Estimates, from a fitted model

# ML-estimated polycrystalline bulk modulus [GPa]
HoO: 150
K9Cr2Ga3GeO13: 59
Fe1.1Mg0.9SiO4: 140
CeCrN3: 180
cubic Li0.8924K0.0776Ni0.42Mn1.61O4 (No. 227): 120
Ta2Se5: 43
CeAgTe2: 47
Ba2Al2SiO7: 100
cubic AgIr (No. 225): 200
ErHf3Si4: 140
Co2.88Al0.12O4: 220
BaEu3Ge2: 32
Er2Sn4N6C: 80
Rb3Ni3Mo2P7O28: 48
FeNi2H6: 130
LiNa3O: 19